Neural-network predictions for real and hypothetical materials (not first-principles results)

ML-r2SCAN with hybrid band edges run on 4H-SiC with a Hf0.8In0.2O1.9 overlayer (remark: a learned potential made the glass; this method failed a lab check) finished: ΔEc (Hf0.8In0.2O1.9 relative to 4H-SiC) = 0.0 eV
ML-DFT (r2SCAN) run on CsNaHfTe3 (C2/c, No. 15) finished: static k value = 11
ML-r2SCAN and r2SCAN+rVV10 run on Rb2Hg3Sn2S8 (P-1, No. 2) finished: static k value = 11
ML-DFT (r2SCAN) run on Ba2CoAgC (P4/mmm, No. 123) finished: E_f = 0.0 eV/atom
ML-DFT (r2SCAN) run on zirconia/AgMo interface (remark: a learned potential made the glass) finished: unrelaxed work of separation = 0.9 J m-2
ML-DFT (r2SCAN) run on germanium (I41/amd, No. 141), dilute Hf solute finished: enthalpy of dissolution of the solute from its elemental form = 0.3 eV
ML-hybrid DFT (HSE06) run on C3H9SBr (P21/m, No. 11), substitutional iridium impurity at the bromine site (IrBr) (remark: further charges may be stable) finished: charge-state transition level (0/-1) referenced to the VBM = 3.4 eV
ML-DFT (r2SCAN) run on Zr7B2 (Pmc21, No. 26) finished: predicted Eg = 0.0 eV
an ML model of a dielectric-dependent hybrid with spin–orbit coupling run on La0.5Y0.5InO3/Sr0.5Ca0.5SnO3 heterojunction, strained to Ba0.5Sr0.5HfO3 (001) (remark: this method failed a lab check) finished: electron barrier from La0.5Y0.5InO3 into Sr0.5Ca0.5SnO3 = -1.3 eV
ML-r2SCANh run on BeZnCoS3 (Cc) (remark: without LO-TO splitting) finished: top zone-centre optical mode = 549 cm^-1
ML-DFT (r2SCAN) run on MnPt2O6 (P-31m, No. 162) finished: B0 = 211 GPa
ML-hybrid DFT (HSE06) run on Bi2TeSe2 (R-3m, No. 166), substitutional bromine impurity at the selenium site (BrSe) (remark: further charges may be stable) finished: charge-state transition level (+1/0) referenced to the VBM = 1.0 eV
ML-r2SCAN+rVV10 run on palladium (111) on VSi-terminated A15-structured trivanadium silicide (001) (remark: this method failed a lab check) finished: work of separation = 4.8 J m-2
ML-DFT (r2SCAN) run on Y2Co2Cu (C2/c), (010) surface finished: work function = 3.3 eV
ML-DFT (r2SCAN) run on chromium/zinc oxide (0001) metal-semiconductor junction finished: interfacial energy per unit area (γ_int) = 0.2 J m-2
ML-HSE06 with spin–orbit coupling run on In0.0625Al0.25Ga0.6875As/silicon heterojunction, strained to MgS (110) (remark: this method failed a lab check) finished: hole barrier from In0.0625Al0.25Ga0.6875As into Si = 0.0 eV
ML-r2SCAN with hybrid band edges run on gallium phosphide with a Ta0.9Nb0.1O2.14N0.24 overlayer (remark: a learned potential made the glass; this method failed a lab check) finished: ΔEc (Ta0.9Nb0.1O2.14N0.24 relative to GaP) = 0.4 eV
ML-r2SCAN+rVV10 run on CuBe2GaSe4 (I-42m, No. 121), (0 0 1) facet finished: valence band maximum below the vacuum level = 5.3 eV
ML-hybrid DFT (HSE06) run on InAl2As3 (Cc, No. 9), aluminum self-interstitial (Al(i)) (remark: further charges may be stable) finished: charge-state transition level (+1/0) referenced to the VBM = 2.0 eV
ML-DFT (r2SCAN) run on GeTa2O6 (C2/c, No. 15), neutral germanium vacancy (VGe), μ_Ge at the Ge-rich limit finished: E_form = 2.9 eV
ML-DFT (r2SCAN) run on a-(Y2O3)0.57(Al2O3)0.31(La2O3)0.12 (remark: a learned potential made the glass) finished: static relative permittivity = 17
ML-DFT (r2SCAN) run on HfSnBi (P4/nmm, No. 129), (2 0 1) facet finished: surface energy σ = 0.9 J m-2
ML-DFT (r2SCAN) run on pentamolybdenum trisilicide/Ga2AsP (001) metal-semiconductor junction finished: interfacial energy per unit area (γ_int) = 1.5 J m-2
ML-DFT (r2SCAN) run on Zr8CdGa7Ge2Pt3 (P6/mmm, No. 191) finished: E_f = -0.8 eV/atom